These calculated values have been blurred a little, so none is exact

formula; space group; case; method; remark; result
monoclinic HfO2; -; nearest-neighbor pair of interstitial Cu and a Ba atom occupying a Hf site; approximate HSE06; -; +2/+1 level below the conduction band minimum 5.44 eV
diamond cubic Si; Fd-3m; B substituting for Si directly beside the Zn_Si substitutional defect; approximate HSE06; -; ε(-1/-2) measured down from the conduction band edge 0.55 eV
bulk 2H-WS2; -; nitrogen at a sulfur site beside substitutional carbon on the sulfur sublattice; approximate HSE06; C_S–N_S(-2) has its parts in two layers; CBM-referenced depth of ε(-1/-2) -0.03 eV
anatase TiO2; -; Al-on-Ti substitution in the first coordination shell of N substituting for O; approximate HSE06; Al_Ti–N_O(+6) may not be converged; +6/+4 thermodynamic level below the CBM 1.71 eV
rutile SnO2; P42/mnm; complex of N occupying one O site and the Sb_Sn substitutional defect at nearest-neighbour separation; approximate HSE06; -; energy of the +1/0 transition below the conduction band bottom 1.23 eV
bixbyite Y2O3; -; N at a site normally held by O and interstitial H side by side; approximate HSE06; -; transition level below conduction band (+3/0) 4.12 eV
beta-Si3N4; -; complex of oxygen in place of one nitrogen atom and silicon substituting for nitrogen; approximate HSE06; "some electrons of O_N–Si_N(-4) may be the host's own; O_N–Si_N(-4) may not be converged"; ε(-2/-4) measured down from the conduction band edge 0.32 eV
alpha-Al2O3; R-3c; first-neighbour pair formed by Zn substituting for Al and a single Al vacancy; approximate HSE06; "Zn_Al–v_Al(0) can rearrange into a lower defect; Zn_Al–v_Al can rearrange into a lower defect"; 0/-1 thermodynamic level below the CBM 6.62 eV
wurtzite GaN; -; Li on the Ga sublattice next to Zn at a site normally held by Ga; approximate HSE06; the host may rearrange around Li_Ga–Zn_Ga(0); distance of the 0/-1 level below the conduction band 2.84 eV